Neural-network predictions for real and hypothetical materials (not first-principles results):

amorphous Mg₀.₅₃B₀.₃₇Li₀.₁O₁.₁₄; ML-r2SCAN+rVV10 (remark: a learned potential made the glass); elastic modulus: 93 GPa
monolayer PtS2 on Zn(10-10); ML-r2SCAN+rVV10 with HSE06 band edges (remark: this method failed a lab check); electron barrier height: 0.78 eV
K2GeSe3 (space group P-1), Sr on K's site; ML-r2SCAN+rVV10 with HSE06 band edges (remark: further charges may be stable); acceptor level (0/1−) above E_v: 2.11 eV
La₂O₆W (space group P2₁2₁2₁); ML-r²SCAN; electronic part of the relative permittivity (ε_el): 4.44
GeIrS4 (space group I-4), (110) surface; ML-r²SCAN; r²SCAN ΔE_ads(F): 0.20 eV
Fddd BaAu₂P₄ (111)/I4₁/a SrMoO₄ (112) stack; ML-r2SCAN+rVV10 (remark: this method failed a lab check); work of separation per unit area: 0.75 J m-2
CdF₆K₂Tl₂ (space group C2/m); ML-r²SCAN; modulus of rigidity: 10.7 GPa
P3̄m1 TiTe₂ (0001)/R3̄m La₂GeI₂ (0001) stack; ML-r2SCAN+rVV10 (remark: this method failed a lab check); work of separation per unit area: 0.22 J m-2
BeO₄Zn₃ (space group Pmn2₁); ML-r2SCAN+rVV10; modulus of rigidity: 61 GPa
Au(001) on Nb2O5(100) (B-type pentoxide structure); ML-r2SCAN+rVV10 with HSE06 band edges; electron barrier height: 0.42 eV
CdCsSb (space group P4/nmm), Tm_Cd center; ML-r2SCAN+rVV10 with HSE06 band edges (remark: further charges may be stable; 4f levels left out); donor level (1+/0) above E_v: 0.45 eV
EuFeSe₉V₃ (space group P4/nmm), (001) slab; ML-r2SCAN+rVV10; WF: 5.30 eV
Cu2HgGeSeO3 (space group Cm), (010) surface; ML-r²SCAN; γ_surf: 0.48 J m-2
InBi on BAs (001); ML-r²SCAN; specific interface energy γ_i: 0.54 J m-2
FFeS (space group Pmmn); ML-r2SCAN+U+rVV10; effective mass of a hole (m*_h): 0.52 mₑ
amorphous Si77B18Ca5 oxynitride with 19% N; ML-r2SCAN+rVV10 (remark: a learned potential made the glass); formation energy relative to the pure elements: -2.49 eV/atom